- orthorhombic Au1 F12 Nb2 (Cmme): ML-r2SCAN+rVV10 and HSE06 normal-incidence reflectance below the band gap 0.048
- orthorhombic Ca1 F5 P1 (Pbcm): ML-DFT-r2SCAN F_vib(200 K) 40 meV/atom
- tetragonal Sb2 Tl1 Y1 (P4/mmm): ML-r2SCAN+rVV10 mean imaginary part of the interband dielectric function from 800 to 2500 nm 38
- Pt3Zn2Ga2 (C2/m): ML-DFT-r2SCAN R(550 nm) 54 %
- fcc Al(100) contact to cubic Y₂Ti₂O₇(100): ML-r2SCAN+rVV10 with HSE06 band edges (remark: this method failed a lab check) Schottky barrier Φ_p 3.9 eV
- cubic Au3 Co2 Zn1 (F4̄3m): ML-DFT-r2SCAN B/G 4.8
- monoclinic Ca3 S1 Te2 (Cm): ML-r2SCAN+rVV10 Debye characteristic temperature from the first moment of the phonon spectrum 281 K
- tetragonal K2 Nb2 O7 Sr1 (I4/mmm): ML-DFT-r2SCAN hole polaron binding energy 392 meV